Approximate values: calculated results with some random noise added.

The approximate DFT (r2SCAN) data give the substitutional impurity energy on the silicon site in the second atomic plane of Si$_{0.75}$Ge$_{0.25}$, referenced to the principal interface site for Sb replacing Ge or Si at the interface between Si$_{0.75}$Ge$_{0.25}$ and the Si(001) substrate (incorporated dose: 1.69x10^14 at/cm2) (remark: the alloy is an ordered stand-in) as about 0.04 eV.
The approximate hybrid DFT (HSE06) functional places the E(Ge site, 2nd atomic layer of Ge) − E(main interface site) for the Ge/Si(111) heterostructure with an interfacial Ge or Si atom replaced by B (incorporated dose: 1.95x10^14 at/cm2) at about 0.0 eV.
The value we adopt for the approximate DFT (r2SCAN) energy at the Sb site in bulk GaSb relative to the main interface site of the InAs/GaSb(001) heterojunction with an interfacial P_Sb defect (incorporated dose: 1.33x10^14 at/cm2) is about 0.1 eV.
[approximate hybrid DFT (HSE06)] The substitutional impurity energy on the aluminum site in the second atomic plane of AlN, referenced to the principal interface site for substitutional Fe on the Al or Ga site at the AlN/GaN(0001) heterointerface (incorporated dose: 2.85x10^14 at/cm2) is 0.02 eV.
